According to ML-r2SCAN+rVV10, the VS₂/1L Bi₂Se₃ junction has an unrelaxed work of adhesion of 0.27 J/m².

According to ML-r2SCAN+rVV10, the (010) surface of Na2Sn2Se3 (space group P21/c) (from the bulk band edges) has an IP of 4.51 eV.

According to ML-r2SCAN, Mo₃Se₃N (space group P6₃/m) has a modulus of rigidity of 52 GPa.

According to ML-PBEsol, a neutral vacancy on the Nb sublattice in intermetallic NbWCo₂ (space group Fm3̄m) (Nb-rich chemical potentials) has an energy of formation of 2.04 eV.

According to ML-r2SCAN+rVV10 with HSE06 band edges, CaF₂(110) (fluorite type) covered by Sn(100) has an electron Schottky barrier of 4.35 eV.

According to ML-r2SCAN+D3, amorphous Si–Te–Se (37 at.% Si, 33 at.% Te and 30 at.% Se) (remark: a learned potential made the glass) has an estimated band gap E_g excluding band-tail states of 1.65 eV.

According to ML-r2SCAN, amorphous Fe–Y–Ni–Co (72 at.% Fe, 10 at.% Y, 10 at.% Ni and 8 at.% Co) (remark: a learned potential made the glass) has a density ρ of 7.28 g/cc.

According to ML-r2SCAN, intermetallic Y₄Rh₁₅Sn (space group P4/mmm) has a plasma frequency of 4.02 eV.

According to ML-r2SCAN+rVV10, the cubic YP(100)/cubic Gd₂Ti₂O₇(100) interface (remark: this method failed a lab check) has an ideal work of separation (W_sep) of 0.97 J/m².

At the ML-r2SCAN level, Co in hcp Co at 800 K shows a free energy of grain boundary segregation of -0.10 eV.

At the ML-HSE06 level, ScGe₂Te₁₀Ir₅ (space group Cm) shows an estimated bandgap energy of 0.11 eV.

At the ML-RPBE level, the (001) face of RbTl₃O₅ (rubidium thallium oxide) (space group Pnma) shows a RPBE-calculated hydrogen adsorption energy ΔE_H* of -1.23 eV.

According to ML-r2SCAN, Te₂Th₆PaS₁₀ (space group C2/m) has an E_f of -2.08 eV/atom.

According to ML-r2SCAN with HSE06 band edges, the AuGa/3C-SiC(110) metal-semiconductor junction (remark: this method failed a lab check) has an electron Schottky barrier of 0.63 eV.

At the ML-r2SCAN+rVV10 with HSE06 band edges level, As on S's site in Ca3InS4Cl (space group I4/mcm) (in the growth that favours it most) (remark: further charges may be stable) shows an E_form (E_F at midgap) of 1.65 eV.

At the ML-r2SCAN with HSE06 band edges level, the Re/diamond(110) metal-semiconductor junction (remark: this method failed a lab check) shows an electron Schottky barrier of 4.42 eV.

According to ML-r2SCAN, intermetallic Mg₈Ga₃Sn₂ (space group Cmmm) has an E_f of -0.16 eV/atom.

At the ML-r2SCAN level, amorphous Sc₀.₅₃Si₀.₄₇Ox (remark: a learned potential made the glass) shows an estimated bandgap with tail states of 4.27 eV.

At the ML-r2SCAN level, the (101̄) face of Zr₂TiO₆ (zirconium titanium oxide) (space group P2/c) shows a surface formation energy of 1.29 J/m².

At the ML-r2SCAN+rVV10 level, the (110) face of Sr₂ZnSb₂ (strontium zinc antimonide) (space group Ibam) shows a surface formation energy of 0.66 J/m².

According to ML-r2SCAN with HSE06 band edges, Er on Cu's site in CuMgVO4 (space group Cmcm) (remark: further charges may be stable; 4f levels left out) has a (+/0) thermodynamic transition level above the valence band edge of 1.77 eV.

According to ML-r2SCAN with HSE06 band edges, the Au₅Sn/AlN(0001) metal-semiconductor junction (remark: this method failed a lab check) has an electron Schottky barrier of 2.35 eV.

According to ML-r2SCAN+rVV10, BaCr₂P₂Se₃S₆ (space group P4̄m2) has a modulus of rigidity of 16.3 GPa.

At the ML-HSE06 with spin-orbit coupling level, Sr₈Hf₉Mg₄Sb₃Rh₁₆ (space group R3̄m) shows an estimated bandgap energy of 0.00 eV.

According to ML-r2SCAN, a neutral vacancy on the K sublattice in KAc₂TaO₆ (potassium actinium tantalum oxide) (space group C2/m) (K-rich chemical potentials) has an energy of formation of 4.24 eV.

According to ML-r2SCAN, Ca₂Ag₄P₂Pd₂S₁₅ (space group I222) has an ε_inf of 7.13.

According to ML-r2SCAN+rVV10, (Si₄H₁₀N₂)(Si₆H₆O₂) (space group P1̄) has a hole eff. mass of 2.68 mₑ.

According to ML-r2SCAN+rVV10 with HSE06 band edges, R-3 NiTiO3(0001) on P-3m1 BaMg2As2(0001) has a ΔE_v (film relative to the substrate) of -2.68 eV.

According to ML-r2SCAN+rVV10 with HSE06 band edges, a cubic Au(100)/monoclinic Cu₂SiSe₃(010) stack (remark: this method failed a lab check) has an electron Schottky barrier of 0.76 eV.

According to ML-HSE06 with spin-orbit coupling where it matters, averaged at 300 K, Zn₃SbCl₃ (space group Pm) (carriers: both) has a ⟨m_h*⟩ (HSE06) of 0.277 mₑ.

At the ML-PBEsol+U level, Rb₂V₇Cu₅Si₄O₂₆ (space group P2₁) shows an ε_inf of 4.82.

At the ML-r2SCAN level, Tl₂Cu₁₀Au₃Se₁₀ (thallium copper gold selenide) (space group C2/m) shows an E_f of -0.21 eV/atom.